Calculated results with some random noise added

## polar orthorhombic HfO2, C_O-Si_Hf complex
approximate HSE06 results
remark: the host may rearrange around C_O(+4)
binding energy for C_O(+4) + Si_Hf(0) → C_O–Si_Hf(+4): 3.16 eV

## wurtzite GaN, nearest-neighbour pair of S on the N sublattice and substitutional Sc on the Ga site
approximate HSE06 results
binding energy of the pair in charge state +1: 0.3 eV

## Si-I, N_Si-Se_Si pair
approximate HSE06 results
binding energy (positive if they attract) (N_Si(0) + Se_Si(0) → N_Si–Se_Si(0)): 2.21 eV

## 4H-SiC, O on C's site next to a vacancy of C
approximate HSE06 results
binding energy of the 0 complex: 2.69 eV

## α-Al2O3, Mg in place of one Al atom next to Zr substituting for Al
approximate HSE06 results
binding energy (positive if they attract) (Mg_Al(-1) + Zr_Al(+1) → Mg_Al–Zr_Al(0)): 0.33 eV

## baddeleyite (ZrO2), complex of an O vacancy and a vacancy on the Zr site
approximate HSE06 results
remark: v_Zr can rearrange into a lower defect
binding energy (attraction positive) for v_O(+2) + v_Zr(-4) → v_O–v_Zr(-2): 2.81 eV

## β-Ga2O3, nearest-neighbour configuration of a single Hf atom replacing Ga and Zn at a site normally held by Ga
approximate HSE06 results
binding energy (positive if they attract) (Hf_Ga(+1) + Zn_Ga(0) → Hf_Ga–Zn_Ga(+1)): 0.41 eV

## HfZrO4 (Pc), aluminum on the zirconium site paired with substitutional magnesium on the hafnium sublattice, an ordered alloy
approximate HSE06 results
remark: the host may rearrange around Al_Zr–Mg_Hf(0); Al_Zr–Mg_Hf can rearrange into a lower defect; the host may rearrange around Mg_Hf(0)
association energy for Al_Zr(0) + Mg_Hf(0) → Al_Zr–Mg_Hf(0): 1.2 eV